an ML model of a learned potential gives amorphous Sc42Y33Si25 oxynitride with 20% N a density of 4.10 g/cm³.

an ML model of a learned potential gives a-Mg0.4Ti0.38Si0.22O1.6 a density of 3.40 g/cm³.

an ML model of a learned potential predicts that amorphous aluminum silicon strontium oxynitride (Si/(Al+Si+Sr) = 0.27, Sr/(Al+Si+Sr) = 0.19, N/(N+O) = 0.38) has a density of 3.27 g/cm³.

an ML model of a learned potential gives amorphous Si49La28Sc14Ti9 oxide a density of 3.87 g/cm³.

an ML model of a learned potential predicts that amorphous Ga62Y33Ta5 oxide has a density of 4.85 g/cm³.

an ML model of a learned potential gives a-As0.31Sb0.32Te0.37 a density of 5.79 g/cm³.

an ML model of a learned potential gives amorphous Si83Y17 oxide a density of 2.64 g/cm³.

an ML model of a learned potential predicts that a-Ge0.34As0.08S0.58 has a density of 3.06 g/cm³.